# Surrogate-model predictions for materials that may not exist

InGaSb (In content 12.5%)/InAsP (P content 43.75%) interface, coherently strained to (001)-oriented GaAs / ML-HSE06 + spin-orbit coupling / estimated band gap of In$_{0.125}$Ga$_{0.875}$Sb: 0.36 eV
GaAs0.5625P0.4375/Al0.4375Ga0.5625As0.4375P0.5Sb0.0625 on GaAs(110) / ML-HSE06 + spin-orbit coupling / estimated band gap of GaAs$_{0.5625}$P$_{0.4375}$: 1.6 eV
Hg$_{0.4375}$Cd$_{0.25}$Mg$_{0.3125}$Te/HgMgTe (Hg content 62.5%) interface, coherently strained to (110)-oriented CdSe$_{0.75}$Te$_{0.25}$ / ML-HSE06 + spin-orbit coupling / estimated band gap of Hg$_{0.4375}$Cd$_{0.25}$Mg$_{0.3125}$Te: 0.9 eV
GaSb/Hg0.375Zn0.625Te on GaAs(001) / ML-HSE06 + spin-orbit coupling / estimated band gap of GaSb: 0.50 eV